Estimates for ideal, clean interfaces

| Compound | Functional | Remark | Result |
|---|---|---|---|
| Cmcm Fe3Al2Si4(001)/Pnma MoO3(100) junction | ML-r2SCAN+rVV10 | this method failed a lab check: work of separation | separation work 2.16 J/m² |
| I4/mmm HfH2(112) on P-6m2 MoP(0001) | ML-r2SCAN+rVV10 | - | separation work 3.49 J/m² |
| P42/mnm TaO2(100) on I4/mmm Ca4Bi2O(001) | ML-r2SCAN+rVV10 | this method failed a lab check: work of separation | separation work 0.93 J/m² |
| Hf(0001)–Sc-terminated aluminium diboride-type ScB2(11−21) interface | ML-r2SCAN+rVV10 | this method has passed no lab check, and failed one on pairs that react | ideal work of separation (W_sep) 2.68 J/m² |
| Fm-3m HfN(100)/Pnnm PtO2(110) junction | ML-r2SCAN+rVV10 | this method failed a lab check: work of separation | separation work 5.01 J/m² |
| Pnma IrSi(101)/R-3m LaCuO2(11-20) junction | ML-r2SCAN+rVV10 | this method failed a lab check: work of separation | separation work 1.36 J/m² |
| P63/mmc Sr(0001)/Cmcm ZrSi(010) junction | ML-r2SCAN+rVV10 | - | separation work 1.74 J/m² |
| Pm-3m NdCd(110)/Fm-3m ScSb(100) junction | ML-r2SCAN+rVV10 | - | separation work 1.38 J/m² |
| Pt(001)–TiSi2(010) (C49 type) interface | ML-r2SCAN+rVV10 | this method has passed no lab check, and failed one on pairs that react | ideal work of separation (W_sep) 5.07 J/m² |
| Fd-3m ZrW2(111)/Fd-3m ZrMo2(111) junction | ML-r2SCAN+rVV10 | - | separation work 6.68 J/m² |
| Pca21 HfO2(100) on Pm-3m RbGeI3(100) | ML-r2SCAN+rVV10 | - | separation work 0.49 J/m² |
| P63/m Nb3S4(10-10)/R-3c LaCuO3(11-20) junction | ML-r2SCAN+rVV10 | - | separation work 2.62 J/m² |
| P63/mmc TaS2(0001) on P6/mmm VB2(10-11) | ML-r2SCAN+rVV10 | - | separation work 0.98 J/m² |
| Pm-3m ZrRu(110) on Fm-3m Au(111) | ML-r2SCAN+rVV10 | - | separation work 3.4 J/m² |
| AgMg(110)–TiAl-terminated antiperovskite-type Ti3AlN(001) interface | ML-r2SCAN+rVV10 | this method has passed no lab check, and failed one on pairs that react | ideal work of separation (W_sep) 2.11 J/m² |
| Tl(0001)–rock salt-type ZrC(110) interface | ML-r2SCAN+rVV10 | this method has passed no lab check, and failed one on pairs that react | ideal work of separation (W_sep) 1.83 J/m² |
| I41/amd Sn(110)/Fm-3m LaP(100) junction | ML-r2SCAN+rVV10 | this method failed a lab check: work of separation | separation work 1.04 J/m² |
| Pbam Bi2Al4O9(010)/Pm-3m KMgH3(110) junction | ML-r2SCAN+rVV10 | - | separation work 0.58 J/m² |
| I4/mcm Ta2Ni(110) on I-42d AgAlS2(110) | ML-r2SCAN+rVV10 | this method failed a lab check: work of separation | separation work 2.89 J/m² |
| Pm-3m CoAl(111)/Cmcm CrB(010) junction | ML-r2SCAN+rVV10 | - | separation work 4.68 J/m² |
| P4/mmm FePt(100)/I4/mmm TaNi2(112) junction | ML-r2SCAN+rVV10 | - | separation work 5.11 J/m² |
| P-43m Cu3VS4(110) on F-43m TiPtGe(110) | ML-r2SCAN+rVV10 | - | separation work 1.62 J/m² |
| C2/c Nb2O5(001)/C2/c GdNbO4(110) junction | ML-r2SCAN+rVV10 | - | separation work 1.25 J/m² |
| Pb(111)–wurtzite-type GaN(11−20) interface | ML-r2SCAN+rVV10 | this method failed its lab check | ideal work of separation (W_sep) 0.8 J/m² |